Estimates from a network trained on simulations for possibly hypothetical materials (not simulated directly):

[ML-r2SCAN+U] orthorhombic HoFeS3 [Pnma], (100) facet, from the bulk band edges (remark: 4f levels left out): ionization potential (IP) = 6.10 eV